compound, space group, case, method, remark, result
β-YF3-type YF3(010)–Nb(110) interface, -, -, ML-r2SCAN+rVV10 with HSE06 band edges, -, electron barrier 3.3 eV
Al2InMn2Ni2Pt, P-4m2, -, ML-r2SCAN, -, plasma frequency 5.8 eV
(011)-oriented Hf3O10Sn2 surface, Pnma, -, ML-r2SCAN, -, surface energy 1.3 J/m²
orthorhombic F2Sr, -, -, ML-r2SCAN, without LO-TO splitting, highest zone-center phonon 361 cm⁻¹
Nb9WSr25, C2, -, ML-r2SCAN+U, -, shear modulus 10 GPa
F8SeSi, P1, -, ML-r2SCAN, without LO-TO splitting, highest zone-center phonon 856 cm⁻¹
ML SnS/IrO2(110), -, -, ML-r2SCAN+rVV10 with HSE06 band edges, this method failed a lab check, electron barrier 1.1 eV
AsF5, I4/m, -, ML-r2SCAN+rVV10, -, bulk modulus 20 GPa
N2PaTeY, I4mm, evaluated at temperature T = 300 K, ML-r2SCAN, -, isotopically pure lattice thermal conductivity 8 W/(m K)
As2CaFe2, I4/mmm, -, ML-r2SCAN, without LO-TO splitting, highest zone-center phonon 273 cm⁻¹
S2TiV, P1, -, ML-r2SCAN, -, bulk modulus 96 GPa
Ga-terminated 211 MAX-type Ti2GaC(0001)–Pd(001) interface, -, -, ML-r2SCAN+rVV10, this method failed a lab check, work of separation 4.4 J/m²